ML estimates for materials that may not exist:

With ML-r²SCAN+rVV10, we obtain for Os(0001) on Ga-ended Ti2GaC(0001) (211 MAX structure) a spacing of 2.12 Å.
With ML-r²SCAN+rVV10, we obtain for Pt(001)/ScN(001) a spacing of 2.20 Å.
With ML-r²SCAN+rVV10, we obtain for Re(0001) on LaOCl(001) (matlockite structure) a spacing of 2.42 Å.
With ML-r²SCAN+rVV10, we obtain for Be(0001)/ZrN(001) a spacing of 2.44 Å.
Calculations on Ta(110)/BaF₂(111) with ML-r²SCAN+rVV10 yield a spacing of 2.20 Å.
Calculations on Au(001)/La₂SiO₅(1̄01) with ML-r²SCAN+rVV10 yield a spacing of 2.08 Å.
Calculations on Ru(0001)/CaF₂(111) with ML-r²SCAN+rVV10 yield a spacing of 2.36 Å.
Calculations on Ru(0001)/Nb₂C(0001) with ML-r²SCAN+rVV10 yield a spacing of 2.28 Å.
Calculations on Zr(0001)/Nb₂O₅(111) with ML-r²SCAN+rVV10 yield a spacing of 0.92 Å.
Calculations on Ca(111) on LiNbO3(11−20) (lithium niobate structure) with ML-r²SCAN+rVV10 yield a spacing of 0.99 Å.
With ML-r²SCAN+rVV10, we obtain for Ni(001)/Ti₂N(110) a spacing of 1.43 Å.
Calculations on K(110)/BeAl₂O₄(101) with ML-r²SCAN+rVV10 yield a spacing of 1.45 Å.
With ML-r²SCAN+rVV10, we obtain for CuPd(110)/LiAlO₂(100) a spacing of 2.31 Å.
Calculations on Pb(111)/VB(111) with ML-r²SCAN+rVV10 yield a spacing of 2.21 Å.
With ML-r²SCAN+rVV10, we obtain for Ti(0001)/MoSi-terminated Mo₃Si(001) a spacing of 1.83 Å.
With ML-r²SCAN+rVV10, we obtain for Na(110) on TiO2(101) (rutile structure) a spacing of 1.47 Å.